Estimates, from a fitted model

Using AlP0.55As0.45? Its ML-estimated smallest direct gap is 2.5 eV.